A fitted model's guesses for possibly hypothetical materials (not calculations)

HfOF₂ [#12]; ML-r²SCAN+rVV10; cohesive energy with spin-orbit coupling 6.65 eV/atom
Li₇Re₇Tc₇Pb₁₄O₄₄ [#74]; ML-r2SCAN; cohesive energy with spin-orbit coupling 4.86 eV/atom